AlGaAs2–a-Ti0.7Hf0.3O1.71N0.19 interface; ML-r²SCAN with hybrid band edges (remark: a learned potential made the glass; this method failed a lab check); electron barrier height -0.02 eV
amorphous Zn0.8Si0.2O0.87N0.22 on GaN; ML-r²SCAN with hybrid band edges (remark: a learned potential made the glass; this method failed a lab check); electron barrier height 0.25 eV
Si3Ge–a-Si0.8B0.2O1.9 interface; ML-r²SCAN with hybrid band edges (remark: a learned potential made the glass; this method failed a lab check); electron barrier height 3.60 eV
amorphous Ge0.6Al0.4O1.1N0.47 on GaN; ML-r²SCAN with hybrid band edges (remark: a learned potential made the glass; this method failed a lab check); electron barrier height 1.24 eV
germanium–a-Ga0.9Al0.1O1.5 interface; ML-r²SCAN with hybrid band edges (remark: a learned potential made the glass; this method failed a lab check); electron barrier height 0.48 eV
amorphous Al0.5Pr0.5O1.29N0.14 on GaN; ML-r²SCAN with hybrid band edges (remark: a learned potential made the glass; this method failed a lab check; 4f levels left out); electron barrier height 1.79 eV
gallium nitride–a-Si0.8Ta0.2O1.28N0.55 interface; ML-r²SCAN with hybrid band edges (remark: a learned potential made the glass; this method failed a lab check); electron barrier height 2.21 eV
amorphous Ge0.7Ti0.3O2 on GaN; ML-r²SCAN with hybrid band edges (remark: a learned potential made the glass; this method failed a lab check); electron barrier height 1.35 eV